Estimates for ideal, clean interfaces

Compound	Method	Remark	Result
Ce(001) on Sc2Si2O7(110)	surrogate r2SCAN+rVV10	this method failed a lab check: a work of adhesion's change between two substrates	work of interfacial separation per unit area 1.3 J/m²
Pm-3m LaPd3(100) on R3m BaTiO3(11-20)	surrogate r2SCAN+rVV10	this method failed a lab check: work of separation	interface separation energy 1.29 J/m²
film of tetragonal Hf2Si(101) on rhombohedral CaGa2As2(10-14)	surrogate r2SCAN+rVV10	this method failed a lab check: work of separation	interface separation energy 1.97 J/m²
NiAl(110) on InTaO4(010) (wolframite structure)	surrogate r2SCAN+rVV10	this method failed a lab check: a work of adhesion's change between two substrates	work of interfacial separation per unit area 1.86 J/m²
film of cubic YPo(100) on cubic SrTiO3(100)	surrogate r2SCAN+rVV10	this method failed a lab check: work of separation	interface separation energy 1.19 J/m²
film of tetragonal Ta2B(001) on tetragonal BaTiO3(100)	surrogate r2SCAN+rVV10	this method failed a lab check: work of separation	interface separation energy 3.45 J/m²
NiAl(110) on Ta2Si(101)	surrogate r2SCAN+rVV10	this method has passed no lab check, and failed one on pairs that react	work of interfacial separation per unit area 3.62 J/m²
film of cubic Pt(111) on cubic Rb2SnCl6(100)	surrogate r2SCAN+rVV10	this method failed a lab check: work of separation	interface separation energy 0.39 J/m²